{"formula": "monoclinic YSb₃Se₆(103̄) surface", "sg": "No. 11", "case": "from the bulk band edges", "xc": "ML-r2SCAN+rVV10", "valence band maximum below the vacuum level [eV]": 5.2}
{"formula": "orthorhombic Fe₂O₂S(110) surface", "sg": "No. 58", "case": "from the bulk band edges", "xc": "ML-HSE06 hybrid DFT", "valence band maximum below the vacuum level [eV]": 6.8}
{"formula": "orthorhombic FeBaF₄(010) surface", "sg": "No. 36", "case": "from the bulk band edges", "xc": "ML-HSE06 hybrid DFT", "valence band maximum below the vacuum level [eV]": 5.3}
{"formula": "trigonal As₂O₃(101̄1) surface", "sg": "No. 164", "case": "from the bulk band edges", "xc": "ML-HSE06 hybrid DFT", "valence band maximum below the vacuum level [eV]": 6.7}
{"formula": "NiAl2O4", "sg": "Imma", "case": "(011) surface, from the bulk band edges", "xc": "ML-HSE06 hybrid DFT", "valence band maximum below the vacuum level [eV]": 5.8}
{"formula": "rhombohedral PbSrF₆(011̄2) surface", "sg": "No. 166", "case": "from the bulk band edges", "xc": "ML-HSE06 hybrid DFT", "valence band maximum below the vacuum level [eV]": 10.9}
{"formula": "CaAl4O7", "sg": "C2/c", "case": "(20-1) surface, from the bulk band edges", "xc": "ML-HSE06 hybrid DFT", "valence band maximum below the vacuum level [eV]": 7.9}
{"formula": "orthorhombic VAlO₄(110) surface", "sg": "No. 20", "case": "from the bulk band edges", "xc": "ML-r2SCAN meta-GGA", "valence band maximum below the vacuum level [eV]": 8.7}
{"formula": "In2NbO5", "sg": "Cmm2", "case": "(001) surface, from the bulk band edges", "xc": "ML-HSE06 hybrid DFT", "valence band maximum below the vacuum level [eV]": 5.3}
{"formula": "MgCo(CO3)2", "sg": "R-3", "case": "(01-12) surface, from the bulk band edges", "xc": "ML-r2SCAN+U", "valence band maximum below the vacuum level [eV]": 7.6}
{"formula": "orthorhombic AuK₂As(310) surface", "sg": "No. 63", "case": "from the bulk band edges", "xc": "ML-r2SCAN meta-GGA", "valence band maximum below the vacuum level [eV]": 2.7}
{"formula": "orthorhombic Mg₂Y₂O₅(110) surface", "sg": "No. 33", "case": "from the bulk band edges", "xc": "ML-r2SCAN meta-GGA", "valence band maximum below the vacuum level [eV]": 5.2}
{"formula": "Bi2Zn2GeO7", "sg": "P-42m", "case": "(100) surface, from the bulk band edges", "xc": "ML-HSE06 hybrid DFT", "valence band maximum below the vacuum level [eV]": 7.1}
{"formula": "orthorhombic SnAg₂TeS₂(100) surface", "sg": "No. 44", "case": "from the bulk band edges", "xc": "ML-r2SCAN+rVV10", "valence band maximum below the vacuum level [eV]": 5.4}
{"formula": "rhombohedral FeYLa₂O₆(101̄1) surface", "sg": "No. 148", "case": "from the bulk band edges", "xc": "ML-HSE06 hybrid DFT", "valence band maximum below the vacuum level [eV]": 5.1}
{"formula": "monoclinic Ge₂As₂S₇(102̄) surface", "sg": "No. 14", "case": "from the bulk band edges", "xc": "ML-HSE06 hybrid DFT", "valence band maximum below the vacuum level [eV]": 6.6}
{"formula": "C4H6N6O6", "sg": "P-1", "case": "(010) surface, from the bulk band edges", "xc": "ML-r2SCAN meta-GGA", "valence band maximum below the vacuum level [eV]": 6.8}
{"formula": "rhombohedral TlAsTe₂(011̄1) surface", "sg": "No. 160", "case": "from the bulk band edges", "xc": "ML-r2SCAN+rVV10", "valence band maximum below the vacuum level [eV]": 4.7}
{"formula": "monoclinic CuSc₄O₇(100) surface", "sg": "No. 12", "case": "from the bulk band edges", "xc": "ML-HSE06 hybrid DFT", "valence band maximum below the vacuum level [eV]": 7.1}
{"formula": "monoclinic CdCu₂SiSeTe₃(010) surface", "sg": "No. 8", "case": "from the bulk band edges", "xc": "ML-HSE06 hybrid DFT", "valence band maximum below the vacuum level [eV]": 5.6}
{"formula": "hexagonal GaFeLa₃S₇(101̄0) surface", "sg": "No. 173", "case": "from the bulk band edges", "xc": "ML-HSE06 hybrid DFT", "valence band maximum below the vacuum level [eV]": 5.6}
{"formula": "triclinic Zn₃Cs₂Fr₂F₁₀(011̄) surface", "sg": "No. 1", "case": "from the bulk band edges", "xc": "ML-r2SCAN meta-GGA", "valence band maximum below the vacuum level [eV]": 6.3}
{"formula": "monoclinic TiInF₄(111̄) surface", "sg": "No. 8", "case": "from the bulk band edges", "xc": "ML-r2SCAN+U+rVV10", "valence band maximum below the vacuum level [eV]": 5.1}
{"formula": "orthorhombic VFeO₄(100) surface", "sg": "No. 62", "case": "from the bulk band edges", "xc": "ML-r2SCAN+rVV10", "valence band maximum below the vacuum level [eV]": 8.8}
{"formula": "EuCu3Fe4O12", "sg": "Im-3", "case": "(211) surface, from the bulk band edges", "xc": "ML-HSE06 hybrid DFT", "valence band maximum below the vacuum level [eV]": 7.2}
{"formula": "monoclinic Rb₃Fr₂AtO₆(201̄) surface", "sg": "No. 12", "case": "from the bulk band edges", "xc": "ML-r2SCAN meta-GGA", "valence band maximum below the vacuum level [eV]": 3.0}
{"formula": "monoclinic BeZnSe₂(201̄) surface", "sg": "No. 8", "case": "from the bulk band edges", "xc": "ML-r2SCAN+rVV10", "valence band maximum below the vacuum level [eV]": 6.0}
{"formula": "Li4Ga3Si3O12Cl", "sg": "P-43n", "case": "(110) surface, from the bulk band edges", "xc": "ML-HSE06 hybrid DFT", "valence band maximum below the vacuum level [eV]": 8.9}
{"formula": "orthorhombic Gd₂O₂Se(100) surface", "sg": "No. 74", "case": "from the bulk band edges", "xc": "ML-r2SCAN meta-GGA", "valence band maximum below the vacuum level [eV]": 4.9}
{"formula": "tetragonal ZnAc₂BaSe₅(112) surface", "sg": "No. 140", "case": "from the bulk band edges", "xc": "ML-r2SCAN meta-GGA", "valence band maximum below the vacuum level [eV]": 5.3}
{"formula": "cubic RbBr(210) surface", "sg": "No. 225", "case": "from the bulk band edges", "xc": "ML-HSE06 hybrid DFT", "valence band maximum below the vacuum level [eV]": 6.6}
{"formula": "monoclinic Zn₃Sb₂P₄(021) surface", "sg": "No. 14", "case": "from the bulk band edges", "xc": "ML-r2SCAN meta-GGA", "valence band maximum below the vacuum level [eV]": 4.8}